Estimates for ideal, clean interfaces

Fe(110)/V₃B₄(110) by ML-r²SCAN+rVV10 → work of separation 4.65 J/m²